Compound & Space group & System & Theory & Remark & Result \\
\hline
K$_8$PbO$_6$ & R$\bar{3}$ & calculated at 300 K & ML-DFT-r2SCAN & - & isotopically pure lattice thermal conductivity 1.6 W/(m K) \\
Sr2CaF6 & P21/c & - & ML-r2SCAN+U & - & bulk modulus 55 GPa \\
Sb$_4$Te$_5$S & Cm & - & ML-DFT-r2SCAN & - & bulk modulus 22 GPa \\
(110) ScTi$_2$C$_3$ surface & I4/mmm & - & ML-DFT-r2SCAN & - & work function 4.5 eV \\
Tb$_3$Pt$_4$Sb$_4$ & Immm & neutral Tb vacancy, terbium-rich environment & ML-DFT-r2SCAN & - & formation energy 3.4 eV \\
AgIn$_5$Se$_8$ & P$\bar{4}$2m & Ba dopant on an Ag site & ML-r2SCAN+rVV10 with HSE06 band edges & further charges may be stable & transition level above valence band (+1/0) 1.2 eV \\
Gd$_2$SnSeCl$_2$O$_6$ & P$\bar{1}$ & - & ML-DFT-r2SCAN & - & hole mass 4 m_e \\
ZrTaIr6 & P4/mmm & - & ML-DFT-r2SCAN & - & formation energy -0.8 eV/atom \\
TiMn$_2$B$_4$O$_{10}$ & R3m & - & ML-DFT-r2SCAN & - & static dielectric constant 12 \\
La4Cu4SbN3O4 & P4/nmm & - & ML-DFT-r2SCAN & - & shear modulus 54 GPa \\
junction between InP$_{0.375}$As$_{0.625}$ and ZnTe$_{0.75}$S$_{0.25}$ (substrate: GaAs(001)) & - & - & ML-HSE06+SOC & this method failed a lab check & electron barrier from the first layer into the second 1.0 eV \\
junction between KNbO$_3$ and AgTaO$_3$ (substrate: BaTiO$_3$(001)) & - & - & an ML model of a dielectric-dependent hybrid+SOC & this method failed a lab check & electron barrier from the first layer into the second 0.8 eV \\